Estimates, from a fitted model

Columns: ML-estimated cell parameter a [angstroms]; ML-estimated formation enthalpy [eV/atom]; ML-estimated volume per atom [Å³ per atom]
Ba2CrTaO6 [P63/mmc]: 6.164 -3.1 13.4
ZnBi2Se4 [#227]: 9.77 -0.46 27
Yb0.08Dy0.92Al2 [#227]: 8.30 -0.53 20
Ba2CdBr2O2 [#139]: 4.353 -2.4 23
H3CaMnN3 [#148]: 6.047 -0.50 10.2
Zr3Y3Al4Pt13 [#229]: 6.86 -1.1 17.4
Hf0.01B2W0.99 [P6/mmm]: 3.049 -0.23 8.5
Sc2Co2B [#139]: 6.32 -0.51 13.7
RbAg2SbO4 [P3221]: 6.61 -1.1 17.0
Si0.6Ge0.4C [#160]: 3.200 -0.17 11.0
SeSi2 [#191]: 4.023 -0.27 22
MnSb12O20 [#197]: 10.61 -1.5 16.1
KSb10 [Im-3]: 10.62 -0.09 32
DyHfGe [P4/nmm]: 4.084 -0.78 22
Sr3.6Ba0.4PtO6 [#167]: 9.82 -2.5 15.1
Ce2Pd0.02Ru3.98Mg17 [#121]: 10.14 -0.16 21
Mn4PtCd [#216]: 5.775 -0.17 15.3
LaPd2B2C [I4/mmm]: 3.885 -0.54 13.4
Li2CuSn3S8 [#227]: 10.57 -0.74 20
La2C2.3607Al0.2053 [#220]: 9.71 -0.41 19.5
Ca0.98Cu0.04Fe3.96Sb12.08 [#204]: 9.26 -0.18 22
LuRu4 [#151]: 5.061 -0.11 16.0
Ca2Cu9Zn3As7 [#174]: 9.54 -0.36 16.4
TiRu2 [#194]: 3.829 -0.33 14.6
MgLi2Mo [#216]: 6.32 0.11 18.4
Ca2CoClO3 [#129]: 3.803 -2.5 14.0
RbAlMo2O8 [#164]: 5.521 -2.4 16.7
Mn6FeTe2 [#189]: 5.870 -0.14 15.8
Hg13Na [#226]: 10.16 -0.07 24
LaIn5 [#191]: 5.050 -0.37 27
Ba0.9Sr0.1SnGe3O9 [P-6c2]: 7.18 -2.2 15.0
Na2CoGe2C6N12 [#162]: 7.81 -0.02 14.1